Rough figures, taken from calculations and perturbed at random.

The approximate r²SCAN data give the unrelaxed work of separation for Y3Zn in contact with a-ZrO2 (remark: a learned potential made the glass) as about 4.8 J/m2.
Density functional theory with approximate r²SCAN puts the unrelaxed work of separation for crystalline Ir3Os in contact with a-ZrO2 (remark: a learned potential made the glass) at 1.97 J/m2.
In this work, the unrelaxed work of separation W_sep for ML WSSe (S side down) supported on AuAl2(111) at the approximate r2SCAN+rVV10 level is about 0.72 J/m2.
The short answer is that the approximate r²SCAN unrelaxed work of separation for largely disordered BePt in contact with a-ZrO2 (remark: a learned potential made the glass) is 2.55 J/m2.
Checked the approximate r2SCAN+rVV10 unrelaxed work of separation W_sep for ML WSe2 supported on In(001) and got 0.03 J/m2.
Note on largely disordered Ti3Tl in contact with a-ZrO2, with 7 O/nm² at the interface (remark: a learned potential made the glass): unrelaxed work of separation with approximate r²SCAN is 3.21 J/m2.
Based on approximate r²SCAN, the unrelaxed work of separation for largely disordered IrMg in contact with a-HfO2, with 4.5 O/nm² at the interface (remark: a learned potential made the glass) is estimated at about 4.24 J/m2.
The approximate r²SCAN number for the unrelaxed work of separation of crystalline MoC on amorphous HfSiO4 with 2 O/nm² between them (remark: a learned potential made the glass) is 1.75 J/m2.
Q: What is the approximate r2SCAN+rVV10 unrelaxed work of separation W_sep for monolayer MoSi2N4 on VTe2? A: about 0.30 J/m2.
Method: approximate r²SCAN; property: unrelaxed work of separation; structure: largely disordered Lu3W on amorphous HfSiO4 with 7 O/nm² between them (remark: a learned potential made the glass); value: 4.18 J/m2.
If you need the unrelaxed work of separation W_sep for ML HfS2 supported on Mo(110) (remark: the sheet didn't stay whole), approximate r2SCAN+rVV10 gives 2.1 J/m2.
In approximate r²SCAN, the unrelaxed work of separation associated with CoLu in contact with a-ZrO2 (remark: a learned potential made the glass) is about 4.3 J/m2.
If approximate r2SCAN+rVV10 is used for ML h-BN supported on PtTe, the resulting unrelaxed work of separation W_sep is 0.7 J/m2.
Estimated unrelaxed work of separation for largely disordered Cd3Lu in contact with a-ZrO2, with 4.5 O/nm² at the interface (remark: a learned potential made the glass) (approximate r²SCAN): 4.40 J/m2.
For reference, the approximate r2SCAN+rVV10 unrelaxed work of separation W_sep for ML MoSe2 supported on RhTe2 is about 0.69 J/m2.
The table lists the approximate r²SCAN unrelaxed work of separation for crystalline Ir in contact with a-HfO2, with 7 O/nm² at the interface (remark: a learned potential made the glass) as 1.00 J/m2.
